Estimated by a model fitted to DFT

According to ML-predicted r²SCAN+rVV10, a monoclinic Pt₅Se₄(001)/orthorhombic Ti₃B₄(001) junction has a work of separation of 2.9 J/m².
At the ML-predicted r²SCAN+rVV10 level, Pm-3n Mo3Si(100) on P42/n Zr3Ge(100) shows a work of separation of 4.11 J/m².
At the ML-predicted r²SCAN+rVV10 level, a monoclinic Nb₆C₅(110)/MgCu2-type ScNi₂(111) junction shows a work of separation of 3.75 J/m².
According to ML-predicted r²SCAN+rVV10, Pnma ZrGe(001) on R-3m LiPb(11-20) has a work of separation of 1.21 J/m².